ML estimates

Calculations on Ni2Mn2Cr2O9 (P-3c1) (at 300 K) with ML-r²SCAN+U yield an isochoric heat capacity of 3.13 MJ/(m³ K).
Calculations on B6 Bi4 O15 (C2/c) (T = 300 K) with ML-r2SCAN yield an isochoric heat capacity of 2.32 MJ/(m³ K).
Calculations on GaAlS2 (C2/m) (at 300 K) with ML-r²SCAN+rVV10 yield an isochoric heat capacity of 1.59 MJ/(m³ K).
With ML-r²SCAN+U, we obtain for Np1 O12 Pu1 Rb2 V2 (C2) (T = 300 K) an isochoric heat capacity of 1.82 MJ/(m³ K).
With ML-r2SCAN, we obtain for Ag1 Lu9 O15 Sr1 (R3c) (T = 300 K) an isochoric heat capacity of 2.37 MJ/(m³ K).
With ML-r2SCAN, we obtain for RbAsF6 (R-3) (at 300 K) an isochoric heat capacity of 2.24 MJ/(m³ K).
Calculations on Cs2NaAuCl6 (I4/mmm) (at 300 K) with ML-r²SCAN+rVV10 yield an isochoric heat capacity of 1.37 MJ/(m³ K).
With ML-r2SCAN, we obtain for YNbO4 (P2/c) (at 300 K) an isochoric heat capacity of 2.57 MJ/(m³ K).
Calculations on Ca1 Mg1 O2 S2 Sr2 (P3m1) (T = 300 K) with ML-r2SCAN yield an isochoric heat capacity of 1.81 MJ/(m³ K).
With ML-r²SCAN+U, we obtain for AlP2O7 (Fdd2) (at 300 K) an isochoric heat capacity of 1.96 MJ/(m³ K).
With ML-r2SCAN, we obtain for Li$_2$CaGeO$_4$ (lithium calcium germanate) (I$\bar{4}$2m) (T = 300 K) an isochoric heat capacity of 2.83 MJ/(m³ K).
Calculations on Co1 O4 V1 (Cmcm) (T = 300 K) with ML-r2SCAN yield an isochoric heat capacity of 2.64 MJ/(m³ K).
Calculations on Ca4 Fe4 O16 Rh1 V2 (P$\bar{1}$) (T = 300 K) with ML-r²SCAN+U yield an isochoric heat capacity of 2.84 MJ/(m³ K).
Calculations on YRu3Ga4O12 (Im-3) (at 300 K) with ML-r²SCAN+U yield an isochoric heat capacity of 3.08 MJ/(m³ K).
Calculations on Ca3 Gd1 O6 Rh1 (R$\bar{3}$c) (T = 300 K) with ML-r2SCAN yield an isochoric heat capacity of 2.65 MJ/(m³ K).
With ML-r2SCAN, we obtain for Bi4 I1 O16 Ta3 (P1) (T = 300 K) an isochoric heat capacity of 2.39 MJ/(m³ K).